Surrogate-model predictions

## Pmmn Cu3Al(100) on R-3m NaScO2(0001)
estimated r²SCAN+rVV10 results
remark: this method failed a lab check: work of separation
W_sep: 0.6 J/m2

## P-6m2 TaN(10-10) on I41/a BaMoO4(101)
estimated r²SCAN+rVV10 results
remark: this method failed a lab check: work of separation
W_sep: 0.38 J/m2

## orthorhombic PtGe2(110) on rhombohedral Bi4Se3(0001)
estimated r²SCAN+rVV10 results
W_sep: 0.5 J/m2

## cubic ScNi2(110) on orthorhombic Y3Ge4(001)
estimated r²SCAN+rVV10 results
W_sep: 3.1 J/m2

## orthorhombic Y3Ge4(001) on orthorhombic PdSi(111)
estimated r²SCAN+rVV10 results
W_sep: 2.06 J/m2

## cubic HoRh(111) on cubic Fe4N(111)
estimated r²SCAN+rVV10 results
W_sep: 3.6 J/m2

## orthorhombic CoB(110) on tetragonal AgLaOS(102)
estimated r²SCAN+rVV10 results
remark: this method failed a lab check: work of separation
W_sep: 1.86 J/m2

## Fd-3m Fe3O4(110) on Im-3m Fe(110)
estimated r²SCAN+rVV10 results
W_sep: 3.23 J/m2

## Fm-3m SrTe(100) on Pm-3m Ca3PN(100)
estimated r²SCAN+rVV10 results
W_sep: 0.85 J/m2

## tetragonal CuBS2(110) on tetragonal CdSiAs2(110)
estimated r²SCAN+rVV10 results
W_sep: 0.34 J/m2

## hexagonal YbSi2(11-20) on tetragonal TaAs(101)
estimated r²SCAN+rVV10 results
W_sep: 2.26 J/m2

## Cmcm Nb2B3(010) on Fm-3m SrTe(100)
estimated r²SCAN+rVV10 results
remark: this method failed a lab check: work of separation
W_sep: 1.16 J/m2

## cubic V(100) on monoclinic CuNbO3(021)
estimated r²SCAN+rVV10 results
remark: this method failed a lab check: work of separation
W_sep: 3.01 J/m2

## cubic Co2MnGa(110) on tetragonal Bi2MgO6(110)
estimated r²SCAN+rVV10 results
remark: this method failed a lab check: work of separation
W_sep: 4.35 J/m2

## monoclinic Li3TaO4(001) on tetragonal Ba2CaWO6(110)
estimated r²SCAN+rVV10 results
W_sep: 1.94 J/m2

## cubic GaP(110) on InSe(0001) (P63/mmc)
estimated r²SCAN+rVV10 results
W_sep: 0.19 J/m2

## cubic ScSb(100) on tetragonal AuI(001)
estimated r²SCAN+rVV10 results
remark: this method failed a lab check: work of separation
W_sep: 0.37 J/m2

## cubic RuAl(100) on hexagonal Ni3N(0001)
estimated r²SCAN+rVV10 results
W_sep: 4.5 J/m2

## cubic TbMg(110) on tetragonal NiSi3P4(101)
estimated r²SCAN+rVV10 results
remark: this method failed a lab check: work of separation
W_sep: 2.6 J/m2

## hexagonal Ru(0001) on orthorhombic SrGd2O4(001)
estimated r²SCAN+rVV10 results
remark: this method failed a lab check: work of separation
W_sep: 1.62 J/m2

## Pt3Sn(111) on SiC(10−10) (4H structure)
estimated r²SCAN+rVV10 results
remark: this method failed its lab check
W_sep: 3.42 J/m2

## tetragonal FePt(001) on trigonal IrGe4(10-11)
estimated r²SCAN+rVV10 results
W_sep: 3.77 J/m2

## P4/nmm ZrSiS(001) on Im-3m Na(100)
estimated r²SCAN+rVV10 results
W_sep: 0.75 J/m2

## Fm-3m Rh(111) on I4/mcm CuAl2(101)
estimated r²SCAN+rVV10 results
W_sep: 4.46 J/m2

## cubic TmAu(110) on tetragonal AgYTe2(001)
estimated r²SCAN+rVV10 results
remark: this method failed a lab check: work of separation
W_sep: 1.2 J/m2

## Ti(0001)/Ni2B(101) interface
estimated r²SCAN+rVV10 results
remark: this method has passed no lab check, and failed one on pairs that react
W_sep: 5.33 J/m2

## hexagonal Ru(10-10) on cubic LuMg(110)
estimated r²SCAN+rVV10 results
W_sep: 4.27 J/m2

## cubic Yb(111) on orthorhombic CoGe2(111)
estimated r²SCAN+rVV10 results
W_sep: 2.33 J/m2

## tetragonal RuO2(101) on cubic ScB12(111)
estimated r²SCAN+rVV10 results
W_sep: 4.13 J/m2

## P4/mmm TaRu(110) on Pm-3m ErMg(111)
estimated r²SCAN+rVV10 results
W_sep: 3.27 J/m2

## tetragonal ZnGa2Te4(001) on cubic InAs(100)
estimated r²SCAN+rVV10 results
W_sep: 1.47 J/m2

## Fm-3m Co2MnSi(211) on Pmmn Ag3Sn(021)
estimated r²SCAN+rVV10 results
W_sep: 2.51 J/m2